These calculated values have been blurred a little, so none is exact

## CaF2 (space group Fm-3m), Ag migration by the interstitial mechanism, fluorite-type, charge +1
approximate DFT (r2SCAN) results
remark: r2SCAN's barrier changed by -0.33 eV from the smaller supercell to the larger, so it may not be converged in the cell's size
barrier to long-range migration in three dimensions: 2.66 eV

## GaAs (space group F-43m), diffusion of the Al(Ga)-V(Ga) complex, zinc-blende, triply negative
approximate hybrid DFT (HSE06) results
barrier to long-range migration in three dimensions: 1.92 eV

## YOF (space group R-3m), helium diffusing interstitially, rhombohedral, net charge 0
approximate DFT (r2SCAN) results
migration barrier within the (0 0 1) plane: 1.83 eV

## LaAlO3 (space group R-3c), Sn migration by the interstitial mechanism, rhombohedral, charge 0
approximate DFT (r2SCAN) results
remark: r2SCAN's barrier changed by -0.60 eV from the smaller supercell to the larger, so it may not be converged in the cell's size
barrier to long-range migration in three dimensions: 1.62 eV

## ZnSe (space group F-43m), lithium diffusing interstitially, zinc-blende, singly positive
approximate DFT (r2SCAN) results
barrier to long-range migration in three dimensions: 0.53 eV

## SrTiO3 (space group I4/mcm), Co migration by the interstitial mechanism, tetragonal, charge +3, unpaired electrons: 2
approximate DFT (r2SCAN) results
remark: If the spin changes on the way, to 4 unpaired electrons, the barrier in HSE06 could be as low as 1.76 eV
barrier to long-range migration in three dimensions: 1.28 eV

## AlAs (space group F-43m), diffusion of the Be(Al)-V(Al) complex, zinc-blende, net charge -4
approximate hybrid DFT (HSE06) results
remark: The guest and the vacancy have formal charges of one sign, so they may repel, and be kept together only by the definition
barrier to long-range migration in three dimensions: 2.38 eV

## ZrO2 (space group P2_1/c), diffusion of the Cl(O)-V(O) complex, monoclinic, singly positive
approximate DFT (r2SCAN) results
remark: At the highest saddle the closed shell isn't the lowest electronic state
migration barrier within the (1 0 0) plane: 2.55 eV